Calculated results with some random noise added

When a nearest-neighbor pair of a Sr_Hf substitution and Al in place of one Hf atom in monoclinic HfO2 is calculated with approximate HSE06 (remark: the host may rearrange around Al_Hf–Sr_Hf(+1); a lower state of Al_Hf–Sr_Hf(+1) may be missing; the host may rearrange around Sr_Hf(+1)), the charge-conserving binding energy for Al_Hf(0) + Sr_Hf(+1) → Al_Hf–Sr_Hf(+1) is 1.25 eV.

When a single C atom replacing O directly beside the C_Al substitutional defect in α-Al2O3 is calculated with approximate HSE06 (remark: the host may rearrange around C_Al–C_O(+4); a level of C_Al–C_O may be missing), the energy gain upon C_Al(+1) + C_O(+3) → C_Al–C_O(+4) is 3.48 eV.

When Ge on Si's site next to Sc on Si's site in 4H-SiC (space group P63mc) is calculated with approximate HSE06, the neutral-state association energy is -0.13 eV.

When a complex of Sn in place of one Ga atom and a vacant O site in β-Ga2O3 (space group C2/m) is calculated with approximate HSE06, the binding energy (positive if they attract) (Sn_Ga(+1) + v_O(0) → Sn_Ga–v_O(+1)) is 0.22 eV.